{"formula": "monoclinic Cl8Fr2MoRb", "sg": "No. 10", "xc": "ML-r²SCAN+U+rVV10", "E_form (SOC) [eV per atom]": -1.62}